| formula | symmetry | system | functional | remark | result |
|---|---|---|---|---|---|
| hexagonal Ba₃Mn₂PtO₉ | P6₃mc | - | ML-r2SCAN+U | - | Poisson ratio 0.29 |
| trigonal Sr₂InSbSe₅ | P3̄ | T = 300 K | ML-r2SCAN+rVV10 | - | κ-weighted median phonon speed 1.7 km/s |
| V2TcMoGa3 | Cm | - | ML-DFT-r2SCAN | - | average interband ε₂ between 800 and 2500 nm 40 |
| monoclinic Cs₃ZrCl₇ | Cm | - | ML-r2SCAN+SOC | - | conduction-electron spin splitting 0 meV |
| orthorhombic La₂CdPdO₆ | Pmmn | - | ML-DFT-r2SCAN | - | electron effective mass including polaronic renormalisation 2.3 m_e |
| Ce(001) deposited on LiGaO₂(010) (β-NaFeO2 structure) | - | - | ML-r2SCAN+rVV10 | this method failed a lab check | wetting angle θ 60 deg |
| rhombohedral MgBO₃ | R3̄c | neutral B-site vacancy, B-rich regime | ML-r2SCAN+U | - | Δμ_tot 0.0 μB |
| SeW4Mo3 | Pmmm | - | ML-DFT-r2SCAN | - | minimum plasma frequency 3.4 eV |
| NbMo3Ir8 | P3m1 | - | ML-DFT-r2SCAN | - | cohesive energy E_c including the spin-orbit interaction 6.6 eV per atom |
| rhombohedral AsBi₂NiO₆ | R3 | - | ML-r2SCAN+U | - | separation of the two highest valence bands in the VBM spin channel 0.41 eV |
| tetragonal SrY₄Zn₅ | P4/mmm | - | ML-DFT-r2SCAN | - | average interband ε₂ between 800 and 2500 nm 22 |
| monoclinic WNbOF₉ | P2₁/c | - | ML-r2SCAN+SOC | - | spin-splitting parameter α of the conduction band 0.000 eV Å |
| rhombohedral La₃Co₇B₂ | R3̄m | - | ML-DFT-r2SCAN | - | stiffness matrix element C13 78 GPa |
| monoclinic Ba₃Fe₂Ge₄ | C2/m | - | ML-DFT-r2SCAN | - | largest magnetic moment from the spin density integrated over an atomic sphere 2.8 μB |
| CoMnSc2O6 | P21/c | at 300 K | ML-r2SCAN+U | - | frequency at which the normalised accumulated lattice thermal conductivity reaches 90% 299 cm^-1 |
| tetragonal CaMn₆CdO₈ | I4̄2m | - | ML-r2SCAN+U | - | largest atomic magnetic moment 4 μB |